Compound, Symmetry, Case, Functional, Remark, Result
Nb3Pt on amorphous SiO2, -, -, ML-DFT (r2SCAN), a learned potential made the glass, unrelaxed work of separation 1.8 J/m2
Cd2AlSbO6, P21/c, "Sb and Cd on each other's sites, charge: 0", ML-DFT (r2SCAN), -, energy cost of swapping two nearby atoms 2.3 eV
triclinic Fe13Ti7O30, "P1, #1", -, ML-r²SCAN+U, -, average electron effective mass 17 m0
CsMn(SeO4)2, C2/m, -, ML-DFT (r2SCAN), without LO-TO splitting, top zone-centre optical mode 970 cm⁻¹